Estimates for ideal, clean interfaces

crystal & theory & remark & work of separation [J/m^2] \\
\hline
P63/mcm Sc5Si3(0001) on P63/m PrBr3(10-10) & surrogate r²SCAN+rVV10 & this method failed a lab check: work of separation & 0.95 \\
PtTe(0001) (R-3m)/TaNi3(100) (Pmmn) interface & surrogate r²SCAN+rVV10 & - & 2.09 \\
MoC(10-10) (P-6m2)/TaB(010) (Cmcm) interface & surrogate r²SCAN+rVV10 & - & 5.75 \\
Pm-3m ScPt3(111) on P-6m2 WN(10-10) & surrogate r²SCAN+rVV10 & - & 2.11 \\
Cu2ZnGeS4(001) (I-42m)/HoN(100) (Fm-3m) interface & surrogate r²SCAN+rVV10 & - & 1.01 \\
PbTe(100) (Fm-3m)/BaGeO3(001) (P212121) interface & surrogate r²SCAN+rVV10 & - & 0.59 \\
NbPd3(112) (I4/mmm)/BP(111)B (F-43m) interface & surrogate r²SCAN+rVV10 & this method failed a lab check: work of separation & 2.52 \\
YAg(100) (Pm-3m)/ZnSnSb2(100) (I-42d) interface & surrogate r²SCAN+rVV10 & this method failed a lab check: work of separation & 2.11 \\